These calculated values have been blurred a little, so none is exact

Within approximate HSE06 hybrid DFT, Zr on Y's site next to a vacancy of O in cubic Y2O3 (Ia-3) is found to have a (+2/+1) charge transition level above the VBM of 3.11 eV.

Ca on Ga's site next to P on N's site in wurtzite GaN (P63mc) was studied in approximate HSE06 hybrid DFT (remark: Ca_Ga–P_N can rearrange into a lower defect), where its (+1/0) charge transition level above the VBM equals 1.29 eV.

F on O's site next to a vacancy of In in bixbyite In2O3 (Ia-3) was studied in approximate HSE06 hybrid DFT (remark: the host may rearrange around F_O–v_In(+1)), where its (+1/−2) charge transition level above the VBM equals 1.37 eV.

The (La_Hf + B_Si) complex in hafnium(IV) silicate (I41/amd, #141) was studied in approximate HSE06 hybrid DFT, where its (−1/−2) charge transition level above the VBM equals 2.21 eV.

The (Y_Hf + Si_Hf) complex in monoclinic hafnium(IV) oxide (P21/c, #14) was studied in approximate HSE06 hybrid DFT (remark: the host may rearrange around Si_Hf–Y_Hf(+1)), where its (+1/0) charge transition level above the VBM equals 0.6 eV.

Within approximate HSE06 hybrid DFT, C on O's site next to Ca on Zr's site in monoclinic ZrO2 (P21/c) is found to have a (−2/−4) charge transition level above the VBM of 4.16 eV.

Within approximate HSE06 hybrid DFT, interstitial H in 4H-SiC (P63mc) is found to have a (+1/−1) charge transition level above the VBM of 2.15 eV.

The (Sc_Hf + La_Zr) complex in ordered Hf0.5Zr0.5O2 (Pc, #7) (alloy with ordered site occupancy) was studied in approximate HSE06 hybrid DFT (remark: the host may rearrange around La_Zr–Sc_Hf(+2); the host may rearrange around La_Zr–Sc_Hf(+1)), where its (+2/+1) charge transition level above the VBM equals 0.35 eV.

Hf on Al's site next to Si on Al's site in theta-Al2O3 (C2/m) was studied in approximate HSE06 hybrid DFT, where its (+2/0) charge transition level above the VBM equals 5.05 eV.

Within approximate HSE06 hybrid DFT, the (V_O + Mg_Ti) complex in anatase titanium(IV) oxide (I41/amd, #141) (remark: Mg_Ti–v_O(+2) is lower with its parts further apart; the host may rearrange around Mg_Ti–v_O(+2)) is found to have a (+2/0) charge transition level above the VBM of 1.21 eV.

Within approximate HSE06 hybrid DFT, Mg on Ga's site next to a vacancy of O in beta-Ga2O3 (C2/m) is found to have a (+1/−1) charge transition level above the VBM of 2.66 eV.

The (B_Mg + Al_Mg) complex in rock-salt magnesium monoxide was studied in approximate HSE06 hybrid DFT (remark: Al_Mg–B_Mg can rearrange into a lower defect), where its (+2/+1) charge transition level above the VBM equals 5.7 eV.

Within approximate HSE06 hybrid DFT, the (V_Si + C_Si) complex in β-trisilicon tetranitride (remark: the host may rearrange around C_Si–v_Si(-1); C_Si–v_Si can rearrange into a lower defect) is found to have an acceptor ionization energy (0/−1) of 1.58 eV.

The (O_i + S_O) complex in quartz (silicon(IV) oxide) (P3221, #154) was studied in approximate HSE06 hybrid DFT (remark: S_O–O_i(+2) has rearranged away from the named sites; the host may rearrange around S_O–O_i(+2)), where its (+2/+1) charge transition level above the VBM equals 1.11 eV.

Within approximate HSE06 hybrid DFT, the (V_N + Y_Al) complex in wurtzite aluminium nitride is found to have a (−1/−2) charge transition level above the VBM of 5.57 eV.

Within approximate HSE06 hybrid DFT, the (N_i + C_Si) complex in elemental silicon-I is found to have a (+1/0) charge transition level above the VBM of 0.73 eV.